ML estimates (not simulated directly)

We ran ML-r²SCAN on orthorhombic Ba2SrGd6Sn3O18 (space group Aea2, no. 41) (remark: without LO-TO splitting) and found that its ω_max(Γ) is 706 cm-1.
When cubic Cs2PtCo(CN)6 (space group Fm-3m, no. 225) is calculated with ML-r²SCAN (remark: without LO-TO splitting), the ω_max(Γ) is 2269 cm-1.
We ran ML-r²SCAN on tetragonal Nb4SiSb2O15 (space group I4_1md, no. 109) (remark: without LO-TO splitting) and found that its ω_max(Γ) is 968 cm-1.
When triclinic Hf2VYO6 (space group P1, no. 1) is calculated with ML-r²SCAN+U+rVV10 (remark: without LO-TO splitting), the ω_max(Γ) is 654 cm-1.
When rhombohedral CaRh2SnO6 (space group R3, no. 146) is calculated with ML-r²SCAN+U (remark: without LO-TO splitting), the ω_max(Γ) is 635 cm-1.
We ran ML-r²SCAN on trigonal Ga2Ti2SnGe2O13 (space group P312, no. 149) (remark: without LO-TO splitting) and found that its ω_max(Γ) is 816 cm-1.
We ran ML-r²SCAN on tetragonal Ca(NH2)F (space group I4mm, no. 107) (remark: without LO-TO splitting) and found that its ω_max(Γ) is 3495 cm-1.
When Rb3MgH5 (space group I-42m) is calculated with ML-r²SCAN+rVV10 (remark: without LO-TO splitting), the ω_max(Γ) is 1317 cm-1.
We ran ML-r²SCAN on Sr6BaTi(BO3)6 (space group R-3) (remark: without LO-TO splitting) and found that its ω_max(Γ) is 1334 cm-1.
We ran ML-r²SCAN on monoclinic Cs2K4Mg2O5 (space group C2/m, no. 12) (remark: without LO-TO splitting) and found that its ω_max(Γ) is 583 cm-1.
We ran ML-r²SCAN+U on tetragonal Ba3Re2PtF18 (space group I-42m, no. 121) (remark: without LO-TO splitting) and found that its ω_max(Γ) is 659 cm-1.
When triclinic ZnCr2H12 (space group P-1, no. 2) is calculated with ML-r²SCAN+U+rVV10 (remark: without LO-TO splitting), the ω_max(Γ) is 2373 cm-1.
When rhombohedral NiP2S6 (space group R3, no. 146) is calculated with ML-r²SCAN+rVV10 (remark: without LO-TO splitting), the ω_max(Γ) is 582 cm-1.
We ran ML-r²SCAN on Na4LuTi3O3F13 (space group P21) (remark: without LO-TO splitting) and found that its ω_max(Γ) is 894 cm-1.
When Pt2IrSi (space group Fmmm) is calculated with ML-r²SCAN (remark: without LO-TO splitting), the ω_max(Γ) is 394 cm-1.
When monoclinic FeGa2(VO4)3 (space group C2, no. 5) is calculated with ML-r²SCAN+U (remark: without LO-TO splitting), the ω_max(Γ) is 1001 cm-1.
When monoclinic RbGdFeO3 (space group P2_1/m, no. 11) is calculated with ML-HSE06 (remark: without LO-TO splitting), the ω_max(Γ) is 649 cm-1.
We ran ML-r²SCAN+rVV10 on orthorhombic ScGaN2 (space group Pbcn, no. 60) (remark: without LO-TO splitting) and found that its ω_max(Γ) is 721 cm-1.
When trigonal HgSiS (space group P3m1, no. 156) is calculated with ML-r²SCAN+rVV10 (remark: without LO-TO splitting), the ω_max(Γ) is 579 cm-1.
We ran ML-HSE06 on triclinic Pr2Nd2MgCuO8 (space group P-1, no. 2) (remark: without LO-TO splitting) and found that its ω_max(Γ) is 653 cm-1.
When rhombohedral Ba3Se2O9 (space group R-3c, no. 167) is calculated with ML-r²SCAN (remark: without LO-TO splitting), the ω_max(Γ) is 784 cm-1.
When orthorhombic GaSe2O5F (space group C222_1, no. 20) is calculated with ML-r²SCAN (remark: without LO-TO splitting), the ω_max(Γ) is 909 cm-1.
When rhombohedral KZn4As2P (space group R-3m, no. 166) is calculated with ML-r²SCAN+rVV10 (remark: without LO-TO splitting), the ω_max(Γ) is 298 cm-1.
When triclinic Zn2CdSi3S9 (space group P1, no. 1) is calculated with ML-HSEsol (remark: without LO-TO splitting), the ω_max(Γ) is 579 cm-1.